Machine-learning estimates, not calculations

With ML-r2SCAN, we obtain for Ca migration by the interstitial mechanism in CdTe (F-43m) (zinc-blende, charge +2) a migration energy of 0.97 eV. With ML-HSE, we obtain for the complex formed by a substitutional vanadium impurity at the Si site and interstitial Fe in 4H-SiC (remark: shallow levels aren't counted) a transition level below conduction band (+1/0) of 1.6 eV. With ML-predicted HSE06, we obtain for a tin atom occupying a hafnium site next to a nickel interstitial in hafnon, HfSiO4 a binding energy (positive if they attract) (between neutral defects) of 0.59 eV. Calculations on the nearest-neighbour configuration of a single Co interstitial and one Ti atom in place of a host Zn atom in zinc-blende ZnSe with estimated HSE06 yield a binding energy evaluated at the valence band's top of -1.2 eV.